# Surrogate-model predictions for known or invented materials (not first-principles results)

SrYAuSi3 in Fmmm by ML-r2SCAN -> plasma frequency 3.20 eV
CaSr2YIr in P4/mmm by ML-r2SCAN -> plasma frequency 2.85 eV
Sr2Mg4InSc3 in P-4m2 by ML-r2SCAN -> plasma frequency 2.53 eV
SnNbS2 in P63/mmc by ML-r2SCAN+rVV10 -> plasma frequency 4.20 eV
BaCo2Sb2 in I4/mmm by ML-r2SCAN -> plasma frequency 3.06 eV
Ta4Ni2Pt3 in Imm2 by ML-r2SCAN -> plasma frequency 4.00 eV
Ni3PtTe2 in Pmc21 by ML-r2SCAN -> plasma frequency 2.93 eV
LiCeB12 in P4mm by ML-r2SCAN -> plasma frequency 1.83 eV